Neural-network predictions (not simulated directly).

## Fd-3m Pd13Te3(100) on Fm-3m CaTe(100)
ML-r²SCAN+rVV10 results
closest atomic contact across the interface: 2.6 Å

## trigonal ThCu2P2(0001) on a rhombohedral GeSb2Te4(0001) substrate
ML-r²SCAN+rVV10 results
closest atomic contact across the interface: 2.7 Å